Estimated by a model fitted to DFT

At the estimated r²SCAN+rVV10 level, the P4/nmm NaMgAs (001)/R-3m Ca2AsI (10-14) interface shows a work of separation of 0.72 J/m².

According to estimated r²SCAN+rVV10, Mg (0001) in contact with Fe2P-type Pd2Si (11−21) (remark: this method has passed no lab check, and failed one on pairs that react) has a work of separation of 2.28 J/m².